Machine-learning estimates, not calculations

compound	theory	work of separation [J/m²]
orthorhombic Cu$_{2}$GeTe$_{3}$(010) with a TaN(10$\bar{1}$0) (P$\bar{6}$2m) overlayer	ML-predicted r²SCAN+rVV10	2.14